Values estimated by a neural network for known or invented materials (not calculations).

Calculations on a film of Ta3Co on hafnium silicate with ML-r2SCAN meta-GGA (remark: a learned potential made the glass; this method failed a lab check) yield an effective work function of 4.14 eV.
With ML-r2SCAN meta-GGA, we obtain for a film of AgMg on alumina, with 4.5 O/nm² at the interface (remark: a learned potential made the glass; this method failed a lab check) an effective work function of 3.99 eV.
Calculations on a film of crystalline Bi3TiOs4 on alumina with ML-r2SCAN meta-GGA (remark: a learned potential made the glass; this method failed a lab check) yield an effective work function of 4.21 eV.
With ML-r2SCAN meta-GGA, we obtain for a film of largely disordered HfSr on zirconia (remark: a learned potential made the glass; this method failed a lab check) an effective work function of 3.51 eV.
With ML-r2SCAN meta-GGA, we obtain for a film of crystalline W3ScN4 on zirconia, with 4.5 O/nm² at the interface (remark: a learned potential made the glass; this method failed a lab check) an effective work function of 4.36 eV.
With ML-r2SCAN meta-GGA, we obtain for Sb3Ag on amorphous ZrO2 with 4.5 O/nm² between them (remark: a learned potential made the glass; this method failed a lab check) an effective work function of 4.93 eV.
With ML-r2SCAN meta-GGA, we obtain for a film of Sc3Nb on alumina (remark: a learned potential made the glass; this method failed a lab check) an effective work function of 3.44 eV.
With ML-r2SCAN meta-GGA, we obtain for a film of W3Pb on hafnium oxide (remark: a learned potential made the glass; this method failed a lab check) an effective work function of 4.24 eV.
Calculations on a film of Ti3Pb on silica with ML-r2SCAN meta-GGA (remark: a learned potential made the glass; this method failed a lab check) yield an effective work function of 4.08 eV.
Calculations on a film of Sb3Ru on alumina with ML-r2SCAN meta-GGA (remark: a learned potential made the glass; this method failed a lab check) yield an effective work function of 4.73 eV.
With ML-r2SCAN meta-GGA, we obtain for a film of Pt3Ta on silica (remark: a learned potential made the glass; this method failed a lab check) an effective work function of 4.69 eV.
With ML-r2SCAN meta-GGA, we obtain for a film of Al3Lu on silica (remark: a learned potential made the glass; this method failed a lab check) an effective work function of 3.75 eV.
With ML-r2SCAN meta-GGA, we obtain for a film of crystalline Ir3Au on alumina, with 2 O/nm² at the interface (remark: a learned potential made the glass; this method failed a lab check) an effective work function of 5.70 eV.
With ML-r2SCAN meta-GGA, we obtain for a film of crystalline Ta3ZrC4 on zirconia (remark: a learned potential made the glass; this method failed a lab check) an effective work function of 3.86 eV.
With ML-r2SCAN meta-GGA, we obtain for crystalline Ti3Cd on amorphous ZrO2 with 7 O/nm² between them (remark: a learned potential made the glass; this method failed a lab check) an effective work function of 3.61 eV.
With ML-r2SCAN meta-GGA, we obtain for a film of Si3Ag on silica (remark: a learned potential made the glass; this method failed a lab check) an effective work function of 4.00 eV.